Estimated by a model fitted to DFT

[ML-estimated HSE06] monoclinic HfO2 [P21/c], rhenium at a hafnium site paired with strontium in place of one hafnium atom: binding energy (positive if they attract) (Re_Hf(+2) + Sr_Hf(-2) → Re_Hf–Sr_Hf(0)) = 1.18 eV
[ML-estimated HSE06] monoclinic Ga2O3, extra, interstitial nitrogen atom beside chlorine in place of one oxygen atom: binding energy (positive if they attract) (Cl_O(+1) + N_i(+2) → Cl_O–N_i(+3)) = -1.49 eV
[estimated HSE06] wurtzite ZnO, B_Zn-C_O complex: energy lowering upon pairing, B_Zn(+1) + C_O(0) → B_Zn–C_O(+1) = 0.66 eV
[estimated HSE06] IGZO [P2/m], vanadium interstitial paired with an In monovacancy, an ordered alloy: binding energy (V_{In}′′′ + vanadium_{i}^••• → (V_{In}–vanadium_{i})^×, energy released on pairing) = 5.26 eV